Estimates for ideal, clean interfaces

Formula, Method, Remark, Work of separation (WoS) [J/m^2]
kesterite-type Cu2ZnGeTe4(100)/SnSe(010) [Cmcm], surrogate r2SCAN+rVV10, -, 0.27
hexagonal SrCuAs(10-10)/tetragonal Sr2ZnN2(001), surrogate r2SCAN+rVV10, -, 1
orthorhombic Ta5B6(111)/tetragonal LaOCl(001), surrogate r2SCAN+rVV10, this method failed a lab check: work of separation, 0.72
C2/m Sr2Ru3O10(100) on R3m InGaZnO4(11-20), surrogate r2SCAN+rVV10, this method failed a lab check: work of separation, 0.81
cubic MgAu(110)/cubic ScB12(110), surrogate r2SCAN+rVV10, -, 2.35
hexagonal PtSn(10-10)/anti-ThCr2Si2-type Gd2BiO2(001), surrogate r2SCAN+rVV10, -, 2.1
tetragonal CoGa3(111)/rhombohedral SnSb2Te4(0001), surrogate r2SCAN+rVV10, this method failed a lab check: work of separation, 0.75
C2/m CuAl(11-2) on R-3m PtCoO2(01-12), surrogate r2SCAN+rVV10, -, 2.67
cubic Mo3Si(100)/cubic KCl(100), surrogate r2SCAN+rVV10, this method failed a lab check: work of separation, 0.6
F-43m BeS(110) on Pn-3m Cu2O(110), surrogate r2SCAN+rVV10, -, 1.2
B2 SmRh(111)/cubic NbRuSb(110), surrogate r2SCAN+rVV10, this method failed a lab check: work of separation, 3.07
cubic HfN(100)/monoclinic Ni3Sn4(20-1), surrogate r2SCAN+rVV10, -, 1.99
face-centered cubic Pd(111)/trigonal CaCd2As2(0001), surrogate r2SCAN+rVV10, this method failed a lab check: work of separation, 2.1
hexagonal YGa2(10-11)/orthorhombic CaTiO3(010), surrogate r2SCAN+rVV10, this method failed a lab check: work of separation, 1.44
wurtzite-stannite Cu2CdSiSe4(010)/orthorhombic YF3(101), surrogate r2SCAN+rVV10, -, 0.34
cubic NbN(100)/tetragonal Hf2Si(101), surrogate r2SCAN+rVV10, -, 3.38